Rough figures, taken from calculations and perturbed at random

- 4H-SiC, complex formed by a substitutional vanadium impurity at the Si site and a substitutional P impurity at the C site: approximate HSE E_bind (positive if bound) for P_C⁺ + vanadium_Si⁰ -> (P_C–vanadium_Si)⁺ 0.74 eV
- monoclinic HfO2 (P21/c), La atom occupying a Hf site next to N at an O site: approximate HSE06 (remark: the host may rearrange around La_Hf–N_O(+3)) binding energy (positive if they attract) (La_Hf(-1) + N_O(+4) → La_Hf–N_O(+3)) 1.49 eV